## Li7InGe7Pd14 in P-3m1, trigonal
ML-r2SCAN results
spectral width of the hyperbolic regime: 0.000 eV

## CaLa4Ta3Au in I4/m, tetragonal
ML-r2SCAN results
spectral width of the hyperbolic regime: 0.000 eV

## Nb5Pt4Ag in P4/mmm, tetragonal
ML-r2SCAN results
spectral width of the hyperbolic regime: 0.000 eV

## Ti5Rh4In in P4/mmm
ML-r2SCAN results
spectral width of the hyperbolic regime: 0.000 eV

## Sr3Au2Ag3 in Cmcm, orthorhombic
ML-r2SCAN results
spectral width of the hyperbolic regime: 0.000 eV

## Al16CoCu8Ir7 in P21, monoclinic
ML-r2SCAN results
spectral width of the hyperbolic regime: 0.000 eV

## ZrNiCuGe2 in I-4m2, tetragonal
ML-r2SCAN results
spectral width of the hyperbolic regime: 0.000 eV

## Ir4Pt3 in I4/mmm, tetragonal
ML-r2SCAN results
spectral width of the hyperbolic regime: 0.000 eV

## Ba6CaAs4 in Cm, monoclinic
ML-r2SCAN results
spectral width of the hyperbolic regime: 0.000 eV

## Co2MoIn4 in R-3m, rhombohedral
ML-r2SCAN results
spectral width of the hyperbolic regime: 0.000 eV

## Ga6MoNi5 in Immm, orthorhombic
ML-r2SCAN results
spectral width of the hyperbolic regime: 0.000 eV

## Ba2Ru3AuBr4 in P-4m2, tetragonal
ML-r2SCAN+rVV10 results
spectral width of the hyperbolic regime: 0.282 eV

## Ca2Au3Y4Al in Amm2, orthorhombic
ML-r2SCAN results
spectral width of the hyperbolic regime: 0.000 eV

## CrRhP in Pnma, orthorhombic
ML-r2SCAN results
spectral width of the hyperbolic regime: 0.000 eV

## Sr3Ag4In4 in C2/m, monoclinic
ML-r2SCAN results
spectral width of the hyperbolic regime: 0.000 eV

## Ca3MgInB10 in C2/m, monoclinic
ML-r2SCAN results
spectral width of the hyperbolic regime: 0.000 eV

## CuAuIn in Ama2, orthorhombic
ML-r2SCAN results
spectral width of the hyperbolic regime: 0.000 eV

## La2VAlN in P4/mmm, tetragonal
ML-r2SCAN results
spectral width of the hyperbolic regime: 0.000 eV

## CaZr4Cu in P4/mmm, tetragonal
ML-r2SCAN results
spectral width of the hyperbolic regime: 0.000 eV

## Cs7Cu7ICl21 in P42/n, tetragonal
ML-r2SCAN+rVV10 results
spectral width of the hyperbolic regime: 0.101 eV

## BaRhGa6 in P4/mmm, tetragonal
ML-r2SCAN results
spectral width of the hyperbolic regime: 0.000 eV

## Ca2Cu3SiRu4RhAu3 in P4/nmm
ML-r2SCAN results
spectral width of the hyperbolic regime: 0.000 eV

## Ti2NbMg in Cmcm
ML-r2SCAN results
spectral width of the hyperbolic regime: 0.000 eV

## Mg4Pt2GeSi in P-6m2, hexagonal
ML-r2SCAN results
spectral width of the hyperbolic regime: 0.246 eV

## CIn4Al3 in P4/mmm, tetragonal
ML-r2SCAN results
spectral width of the hyperbolic regime: 0.000 eV

## YMn3Al9 in R32, rhombohedral
ML-r2SCAN results
spectral width of the hyperbolic regime: 0.000 eV

## LaCu2SnP in I4mm, tetragonal
ML-r2SCAN results
spectral width of the hyperbolic regime: 0.000 eV

## ScAuAl in P-62c, hexagonal
ML-r2SCAN results
spectral width of the hyperbolic regime: 0.000 eV

## Ga2As5GeB2 in P4/mbm, tetragonal
ML-r2SCAN results
spectral width of the hyperbolic regime: 0.251 eV

## SrIrAl9 in P63/mmc
ML-r2SCAN results
spectral width of the hyperbolic regime: 0.000 eV

## Ca6Cu5Sb in Immm, orthorhombic
ML-r2SCAN results
spectral width of the hyperbolic regime: 0.000 eV

## ScHf3Ru3 in P63/m, hexagonal
ML-r2SCAN results
spectral width of the hyperbolic regime: 0.000 eV